compound; symmetry; method; predicted direct band gap with SOC [eV]
MgS2; I4/mcm; ML-GW (G0W0@r2SCAN); 4.0
Bi4 O12 Th1; #162; ML-r²SCAN; 1.1